Crystal	Space group	Theory	Hyperbolic window width [eV]
RhYSn2	Cmcm	ML-DFT (r2SCAN)	0.000
tetragonal LaIr2Ga9	I41/amd	ML-DFT (r2SCAN)	0.000
orthorhombic TaNbTe5	Pnma	ML-DFT (r2SCAN)	0.001
tetragonal YLaNb2Pd2	P4mm	ML-DFT (r2SCAN)	0.000
trigonal YCd2	P-3	ML-DFT (r2SCAN)	0.000
monoclinic Mg2In3Pt2	C2/m	ML-r2SCAN+rVV10	0.000
MoY3Zn2	P4/mmm	ML-DFT (r2SCAN)	0.000
Ti5Nb3V5In5Co2	R-3m	ML-DFT (r2SCAN)	0.000
rhombohedral Y2SnS	R-3m	ML-DFT (r2SCAN)	0.000
tetragonal Ca2Mn8Ga	P4/mmm	ML-DFT (r2SCAN)	0.000
orthorhombic Ni6Cu5As	Immm	ML-DFT (r2SCAN)	0.000
Ba6Li3Sc6Si14Ge12	Cmmm	ML-DFT (r2SCAN)	0.028
monoclinic Y5HfNi3Ge3	Pm	ML-DFT (r2SCAN)	0.000
trigonal Mg16In9Ga3Ag2Os2	P-3m1	ML-DFT (r2SCAN)	0.000
rhombohedral ScNi9In2	R-3m	ML-DFT (r2SCAN)	0.000
tetragonal AgTe2P	I4mm	ML-r2SCAN+rVV10	0.096
rhombohedral Y3Mg2Cu7	R-3m	ML-DFT (r2SCAN)	0.000
rhombohedral GeTe4Mo6WO12	R3m	ML-r2SCAN+rVV10	0.232
SrPtTlGe2	I4mm	ML-DFT (r2SCAN)	0.000
hexagonal HfCuC	P-62m	ML-DFT (r2SCAN)	0.000
monoclinic Sc6As3P2O	C2/m	ML-DFT (r2SCAN)	0.000
monoclinic Sc4SbSSe2	P2/m	ML-DFT (r2SCAN)	0.000
rhombohedral Mg2Co3Ir	R-3m	ML-DFT (r2SCAN)	0.000
monoclinic Rh6PtSn	C2/m	ML-DFT (r2SCAN)	0.000